Crystal, Symmetry, Theory, k-linear conduction-band spin-splitting coefficient [eV Å]
Rb2TlBi, P21/m, ML-r²SCAN+SOC, 0.0000
monoclinic Mg2P2O7 (magnesium diphosphate), "C2/c, No. 15", ML-r²SCAN+SOC, 0.0000
rhombohedral GeI6Na2Sn, "R3, No. 146", ML-r²SCAN+SOC, 0.5050
trigonal Al2FeSb3, "P3m1, No. 156", ML-r²SCAN+SOC, 0.2349
tetragonal Ca2CsMg2PSb2, "P4/mmm, No. 123", ML-r²SCAN+SOC, 0.0000
monoclinic Br5CsNa4, "C2/m, No. 12", ML-r²SCAN+SOC, 0.0000
Li3Ge4SbSe4S15, P21/c, ML-r²SCAN+SOC, 0.0000
hexagonal NaNb3O8 (sodium triniobate), "P6_3cm, No. 185", ML-r²SCAN+SOC, 0.0542
monoclinic BrSeTe, "P2_1/c, No. 14", ML-r²SCAN+SOC, 0.0000
orthorhombic InO6RbTe2, "Pnma, No. 62", ML-r²SCAN+SOC, 0.0000
orthorhombic Ba3Ga2H21K9, "Pnnm, No. 58", ML-r²SCAN+SOC, 0.0000
rhombohedral Cl21Hf3Li6PbTl, "R-3, No. 148", ML-r²SCAN+SOC, 0.0000
monoclinic CdS3Zr, "C2, No. 5", ML-r²SCAN+SOC, 0.0616
triclinic Ge22H24O2, "P-1, No. 2", ML-r²SCAN+SOC, 0.0000
Hg2As2Se6, C2/c, ML-r²SCAN+SOC, 0.0000
monoclinic AsCdO4Rb, "P2_1/m, No. 11", ML-r²SCAN+SOC, 0.0000
monoclinic C12H12CuN2O2S, "C2/c, No. 15", ML-r²SCAN+SOC, 0.0000
Ruddlesden–Popper Cd2Cl7Cs3, -, ML-r²SCAN+SOC, 0.0000
Mg4ScIn6AgTe15, P-1, ML-r²SCAN+SOC, 0.0003
tetragonal LuO8TbV2, "I4_1/amd, No. 141", ML-r²SCAN+SOC, 0.0000
Tl3V3Sb2O14, P-3, ML-r²SCAN+SOC, 0.0000
triclinic CuGa5S11Ta, "P-1, No. 2", ML-r²SCAN+SOC, 0.0002
triclinic B2BaBe2CuF2O6, "P-1, No. 2", ML-r²SCAN+SOC, 0.0000
monoclinic Br6SnTe2, "C2/m, No. 12", ML-r²SCAN+SOC, 0.0000
triclinic Bi2C12F3Li9Si, "P-1, No. 2", ML-r²SCAN+SOC, 0.0000
monoclinic CsKMoO4, "P2_1/m, No. 11", ML-r²SCAN+SOC, 0.0000
trigonal B2Br8CsK, "P-3, No. 147", ML-r²SCAN+SOC, 0.0000
monoclinic Cd9Hg3OSe26Sr3, "P2_1, No. 4", ML-r²SCAN+SOC, 0.0872
triclinic C13H13F2SrO5, "P-1, No. 2", ML-r²SCAN+SOC, 0.0000
Ag2SrF4, I41/amd, ML-r²SCAN+SOC, 0.0000
CsH2AsO4, P21/c, ML-r²SCAN+SOC, 0.0000
cubic zirconium vanadate, "Pa-3, No. 205", ML-r²SCAN+SOC, 0.0000